## InSiP<sub>3</sub> [Pnma, #62], Ge-for-P substitution, in the growth that favours it most
ML-r2SCAN with HSE06 band edges results
remark: further charges may be stable
formation energy with Fermi level in mid gap: 0.6 eV

## CuRhO<sub>2</sub> [R-3m, #166], Mn-for-Rh substitution, in the growth that favours it most
ML-r2SCAN with HSE06 band edges results
remark: further charges may be stable
formation energy with Fermi level in mid gap: 0.3 eV

## GaBi<sub>2</sub>S<sub>4</sub>Br [P4/mmm, #123], Ti-for-Bi substitution, in the growth that favours it most
ML-r2SCAN with HSE06 band edges results
remark: further charges may be stable
formation energy with Fermi level in mid gap: 0.9 eV

## ScWN<sub>3</sub> [C2/c, #15], Sr at an interstitial site, in the growth that favours it most
ML-r2SCAN with HSE06 band edges results
remark: further charges may be stable
formation energy with Fermi level in mid gap: 1.5 eV

## Ba6Ca6Mg(CO3)13 [R3], N on C's site
an ML model of the study of a defect (r2SCAN+rVV10, against HSE06's band edges) results
remark: further charges may be stable
defect's formation energy in mid-gap, under the growth that favours it: 2.6 eV

## NaAl<sub>5</sub>P<sub>4</sub>Te<sub>2</sub> [I-4m2, #119], As-for-P substitution, in the growth that favours it most
ML-r2SCAN+rVV10 with HSE06 band edges results
remark: further charges may be stable
formation energy with Fermi level in mid gap: 0.1 eV

## HgZn3Se4 [Pmn21], Ag on Hg's site, in the growth that favours it most
ML-r2SCAN+rVV10 with HSE06 band edges results
remark: further charges may be stable
formation energy with Fermi level in mid gap: 0.2 eV

## Ba<sub>9</sub>Nb<sub>3</sub>Ga<sub>2</sub>O<sub>18</sub>F<sub>3</sub> [P2, #3], Mo-for-Nb substitution, in the growth that favours it most
ML-r2SCAN with HSE06 band edges results
remark: further charges may be stable
formation energy with Fermi level in mid gap: -1.1 eV